Mg3Zr3In7Co6Ni2 [No. 12] was studied in ML-r2SCAN, where its stiffness coefficient c44 equals 55.0 GPa.

Within ML-r2SCAN, TaZnB2 [Amm2] is found to have a DOS at EF of 0.241 per eV per atom.

Y6In6Si4PdPt [No. 1] was studied in ML-r2SCAN, where its reflectivity at 550 nm equals 52.5 %.

Within ML-r2SCAN, Ni9Cu2Ga intermetallic [No. 123] is found to have an interband ε2 at 1.25 eV of 34.8.